# Estimates from a network trained on simulations for real and hypothetical materials (not first-principles results)

We ran ML-r²SCAN on La₁₆PdRh₂Au₃ in C2/m, monoclinic and found that its predicted energy band gap is 0.00 eV.
When CaBe₅Sb₂O₂N₆ in Imm2, orthorhombic is calculated with ML-r²SCAN, the electronic dielectric constant is 4.99.